Estimates, from a fitted model

Columns: ML-estimated band gap [electronvolts]; ML-estimated Young modulus [GPa]
CdBrF is 4.7, 44
CuGa0.87In0.13Se2 is 1.6, 74
Bi₂.₄P₀.₆BTeO₉ is 3.1, 80
Ba₄GeSe₆ (Cc, monoclinic) is 2.1, 46
Mn₂Fe₂O₇ (Fd-3m, cubic) is 1.3, 230
Cs3Ba3LuSn2S10 is 2.9, 37
TiPd3Pb4O9 is 1.5, 78
KZn4As2.95Te0.05 is 0.9, 48
Ba₀.₉₉Ca₀.₀₁NaAs is 1.1, 50
Mn0.8Sn0.2Te1.88 is 0.52, 50
SrSiP₂ is 1.9, 75
Hg₀.₇₅Cd₀.₂₅Te is 0.13, 38
LiTiAg₃Te₄ is 1.4, 27
Ag₂ScAlTe₄ is 1.5, 39
N0.9Sb0.1 is 3.8, 18
Ba₂Mg₀.₁Mn₀.₉MoO₆ is 1.7, 170
SrSiBiF is 0.52, 56
Li₂.₅Se₀.₂As₀.₈ is 2.0, 75
Ba₆Nd₁₄Al₄O₃₃ is 4.8, 160
Cs2CuCl1.96I2.04 is 1.7, 15
Ga5As3Se2O is 1.7, 79
Ga₁.₂Cu₀.₈Se₂.₀₁ is 1.6, 76
LiEr(SeO₃)₂ is 5.0, 65
BaLa₂MnO₅ is 2.7, 130
O₀.₃₇SnTe₃.₆₃Tl₂Zn is 0.73, 29
LiGdS₂ (R-3m, rhombohedral) is 3.4, 72
Sr0.53Eu0.47ZrO3 is 2.5, 210
Zn5.2GaSn0.8O8 is 3.0, 140
AgGa₂Te₃Br is 1.7, 36
NaScLi₃BP₂O₁₀ is 6.7, 110
K₃AgPb₃Se₈ is 1.2, 31
Na₀.₉Li₀.₁BiO₂ (C2/c, monoclinic) is 2.6, 58